## melt-quenched amorphous Al/Ga-doped In2O3 (12 cation % Al and 11 cation % Ga)
ML-r2SCAN+rVV10 results
remark: a learned potential made the glass
formation energy per atom (E_form): -1.97 eV/atom

## amorphous Cu60Hf32Ge8 oxide
ML-r2SCAN+rVV10 results
remark: a learned potential made the glass
formation energy per atom (E_form): -2.29 eV/atom

## amorphous Si14Se86
ML-r2SCAN+rVV10 results
remark: a learned potential made the glass
formation energy per atom (E_form): -0.11 eV/atom

## melt-quenched amorphous AlBSiON (34 at.% Al, 8.3 at.% B, 3.7 at.% Si, 20.5 at.% O and 33.5 at.% N)
ML-r2SCAN+rVV10 results
remark: a learned potential made the glass
formation energy per atom (E_form): -1.90 eV/atom

## melt-quenched amorphous magnesium zirconium oxide (Zr/(Mg+Zr) = 0.39)
ML-r2SCAN+rVV10 results
remark: a learned potential made the glass
formation energy per atom (E_form): -3.26 eV/atom

## melt-quenched amorphous B0.152C0.848:H (34 at.% H, 2.179 g/cm3)
ML-r2SCAN+rVV10 results
remark: a learned potential made the glass
formation energy per atom (E_form): 0.28 eV/atom

## a-Ca-B-Ta (27 at.% B and 20 at.% Ta, balance Ca)
ML-r²SCAN results
remark: a learned potential made the glass
formation energy per atom (E_form): 0.03 eV/atom

## melt-quenched amorphous tungsten indium silicon oxide (In/(W+In+Si) = 0.17, Si/(W+In+Si) = 0.13)
ML-r2SCAN+rVV10 results
remark: a learned potential made the glass
formation energy per atom (E_form): -2.26 eV/atom

## melt-quenched amorphous zirconium lanthanum aluminum oxide (La/(Zr+La+Al) = 0.38, Al/(Zr+La+Al) = 0.2)
ML-r2SCAN+rVV10 results
remark: a learned potential made the glass
formation energy per atom (E_form): -3.65 eV/atom

## melt-quenched amorphous silicon gallium zinc oxide (Ga/(Si+Ga+Zn) = 0.3, Zn/(Si+Ga+Zn) = 0.06)
ML-r2SCAN+rVV10 results
remark: a learned potential made the glass
formation energy per atom (E_form): -2.60 eV/atom

## amorphous Si70Ca30 oxynitride with 77% N
ML-r2SCAN+rVV10 results
remark: a learned potential made the glass
formation energy per atom (E_form): -1.66 eV/atom

## melt-quenched amorphous tantalum aluminum zinc oxide (Ta0.76Al0.17Zn0.07O2.225)
ML-r2SCAN+rVV10 results
remark: a learned potential made the glass
formation energy per atom (E_form): -3.00 eV/atom

## melt-quenched amorphous SiC0.22 (2.312 g/cm3)
ML-r2SCAN+rVV10 results
remark: a learned potential made the glass
formation energy per atom (E_form): 0.30 eV/atom

## melt-quenched amorphous IGZO (Ga:In:Zn = 62:24:14)
ML-r2SCAN+rVV10 results
remark: a learned potential made the glass
formation energy per atom (E_form): -1.90 eV/atom

## melt-quenched amorphous Zr-S-Si (25 at.% S and 5 at.% Si, balance Zr, 2.274 g/cm3)
ML-r2SCAN+rVV10 results
remark: a learned potential made the glass
formation energy per atom (E_form): -0.92 eV/atom

## a-Zr-Ca (35 at.% Ca, balance Zr)
ML-r²SCAN results
remark: a learned potential made the glass
formation energy per atom (E_form): 0.22 eV/atom

## melt-quenched amorphous silicon potassium oxide (Si0.89K0.11O1.835)
ML-r2SCAN+rVV10 results
remark: a learned potential made the glass
formation energy per atom (E_form): -2.95 eV/atom

## melt-quenched amorphous tin niobium tellurium oxide (Nb/(Sn+Nb+Te) = 0.34, Te/(Sn+Nb+Te) = 0.17)
ML-r2SCAN+rVV10 results
remark: a learned potential made the glass
formation energy per atom (E_form): -2.07 eV/atom

## amorphous Ga9Te37Se54
ML-r2SCAN+rVV10 results
remark: a learned potential made the glass
formation energy per atom (E_form): -0.06 eV/atom

## melt-quenched amorphous silicon germanium lanthanum boron oxide (Ge/(Si+Ge+La+B) = 0.13, La/(Si+Ge+La+B) = 0.12, B/(Si+Ge+La+B) = 0.1)
ML-r2SCAN+rVV10 results
remark: a learned potential made the glass
formation energy per atom (E_form): -2.85 eV/atom

## amorphous As29In24S47
ML-r2SCAN+rVV10 results
remark: a learned potential made the glass
formation energy per atom (E_form): -0.35 eV/atom

## amorphous Na21Se76S3
ML-r2SCAN+rVV10 results
remark: a learned potential made the glass
formation energy per atom (E_form): -0.17 eV/atom

## melt-quenched amorphous H-Ni (43 at.% Ni, balance H, 2.168 g/cm3)
ML-r2SCAN+rVV10 results
remark: a learned potential made the glass
formation energy per atom (E_form): 0.11 eV/atom

## melt-quenched amorphous tantalum silicon aluminum oxide (Si/(Ta+Si+Al) = 0.26, Al/(Ta+Si+Al) = 0.07)
ML-r2SCAN+rVV10 results
remark: a learned potential made the glass
formation energy per atom (E_form): -3.01 eV/atom

## melt-quenched amorphous S-As-Se (10 at.% As and 4 at.% Se, balance S)
ML-r2SCAN+rVV10 results
remark: a learned potential made the glass
formation energy per atom (E_form): 0.05 eV/atom

## melt-quenched amorphous Ge-B (31 at.% B, balance Ge)
ML-r2SCAN+rVV10 results
remark: a learned potential made the glass
formation energy per atom (E_form): 0.23 eV/atom

## melt-quenched amorphous SiB2.375N0.792 (1.791 g/cm3)
ML-r2SCAN+rVV10 results
remark: a learned potential made the glass
formation energy per atom (E_form): 0.00 eV/atom

## melt-quenched amorphous Pb-Te-Ga-Se (13 at.% Te, 9 at.% Ga and 6 at.% Se, balance Pb)
ML-r2SCAN+rVV10 results
remark: a learned potential made the glass
formation energy per atom (E_form): -0.10 eV/atom

## melt-quenched amorphous Te-S-As (30 at.% S and 18 at.% As, balance Te)
ML-r2SCAN+rVV10 results
remark: a learned potential made the glass
formation energy per atom (E_form): 0.07 eV/atom

## melt-quenched amorphous Si:H (50 at.% H, 2.042 g/cm3)
ML-r2SCAN+rVV10 results
remark: a learned potential made the glass
formation energy per atom (E_form): 0.22 eV/atom

## amorphous Ba76B24 at 2.244 g/cm³
ML-r2SCAN+rVV10 results
remark: a learned potential made the glass
formation energy per atom (E_form): -0.03 eV/atom

## melt-quenched amorphous B0.6N0.4:H (25 at.% H, 2.744 g/cm3)
ML-r2SCAN+rVV10 results
remark: a learned potential made the glass
formation energy per atom (E_form): -0.42 eV/atom